Crystal; Symmetry; System; Functional; Remark; Result
SiScYOx glass (Si:Sc:Y = 67:20:13); -; -; ML-DFT-r2SCAN; a learned potential made the glass; estimated gap with tail states 4.51 eV
orthorhombic SnPdSc; Pnma, no. 62; interstitial Pd (Pdᵢ) diffusion, path: the easiest; ML-r2SCAN on a learned potential's paths; -; migration barrier 0.71 eV
IrO₂(110) contact to ML GaSe; -; -; ML-r2SCAN+rVV10 with HSE06 band edges; this method failed a lab check; φBn 2.25 eV
amorphous Dy2Si2O7 on 4H-SiC; -; -; ML-r2SCAN with hybrid band edges; "a learned potential made the glass; this method failed a lab check; 4f levels left out"; electron tunneling barrier 1.58 eV
orthorhombic Cr₆BCu₃; Amm2, no. 38; -; ML-DFT-r2SCAN; -; formation energy 0.11 eV atom⁻¹
interface of In₀.₁₈₇₅Al₀.₀₆₂₅Ga₀.₇₅As with Al₀.₉₃₇₅Ga₀.₀₆₂₅As₀.₉₃₇₅Sb₀.₀₆₂₅, pseudomorphic on GaAs(110); -; -; ML-HSE06 with spin–orbit coupling; this method failed a lab check; valence-band edge of In₀.₁₈₇₅Al₀.₀₆₂₅Ga₀.₇₅As above that of Al₀.₉₃₇₅Ga₀.₀₆₂₅As₀.₉₃₇₅Sb₀.₀₆₂₅ 0.43 eV
monoclinic MoK₃F₈; C2/c, no. 15; -; ML-r2SCAN+U and HSE06; -; clamped-ion dielectric permittivity ε(∞) 2.13
monoclinic LiK₅Ge₂O₇; P2₁/c, no. 14; (001) face; ML-DFT-r2SCAN; -; ionization energy 4.10 eV
monolayer PtSe2 on ZrTe2; -; -; ML-r2SCAN+rVV10 with HSE06 band edges; this method failed a lab check; φBn 0.90 eV
amorphous Sm0.6Ta0.4O1.9 on 4H-SiC; -; -; ML-r2SCAN with hybrid band edges; "a learned potential made the glass; this method failed a lab check; 4f levels left out"; electron tunneling barrier 0.25 eV
cubic Sc₃InN(111) covered by B2 VTc(111); -; -; ML-r2SCAN+rVV10; this method failed a lab check; work of separation W_sep 4.17 J m⁻²
KGeICl2; P21/m; -; ML-DFT-HSE06; -; estimated Eg 3.06 eV
monolayer antimonene on NbC(100); -; -; ML-r2SCAN+rVV10; -; unrelaxed W_sep 0.76 J m⁻²
cubic AlP; F4̄3m, no. 216; P-site S (S_P); ML-r2SCAN with HSE06 band edges; further charges may be stable; (+1/0) charge transition level above the VBM 2.28 eV
amorphous SiO₂–HfO₂ dielectric stack whose Al–Sc–O interlayer contains 10.9×10¹⁴ cations per square centimetre (50% Al and 50% Sc); -; -; ML-DFT-r2SCAN; "a learned potential made the glass; this method failed a lab check; the HfO2 is largely crystalline"; threshold voltage shift -0.018 V
amorphous Al0.9Zr0.1O1.55 on GaN; -; -; ML-r2SCAN with hybrid band edges; "a learned potential made the glass; this method failed a lab check"; electron tunneling barrier 2.57 eV
TiS; P-6m2; -; ML-DFT-r2SCAN; -; average linear thermal expansion coefficient at room temperature 8.2 ppm/K
monoclinic Ga₂Te₃; Cc, no. 9; -; ML-DFT-r2SCAN; -; clamped-ion dielectric permittivity ε(∞) 9.7
trigonal MoFe₂Ba₃O₉; P3̄m1, no. 164; (0001) face; an ML model of the study of adsorption in HSE06 (starting from r2SCAN's structures); -; HSE06 adsorption energy of OH 1.01 eV
trigonal Zn₂Cu₂Ca₃As₄; P3̄m1, no. 164; (011̄3) face, from the bulk band edges; ML-DFT-HSE06; -; ionization energy 3.35 eV
monoclinic Ti₂Pr₂O₇; P2₁/m, no. 11; -; ML-HSEsol; 4f levels left out; estimated Eg 5.07 eV
interface of PbSnO₃ with Y₀.₅Bi₀.₅Sc₀.₂₅In₀.₇₅O₃, pseudomorphic on BiSc₀.₂₅Lu₀.₇₅O₃(001); -; -; an ML model of a dielectric-dependent hybrid with spin–orbit coupling; this method failed a lab check; conduction-band edge of Y₀.₅Bi₀.₅Sc₀.₂₅In₀.₇₅O₃ above that of PbSnO₃ 1.35 eV
amorphous Si98Na2 oxide; -; -; ML-r2SCAN+rVV10; a learned potential made the glass; density ρ 2.22 g/cm³
Ta₂Se₃O₁₀ bilayer; -; -; ML-r2SCAN+rVV10; this method failed a lab check; ideal work of separation 0.424 J m⁻²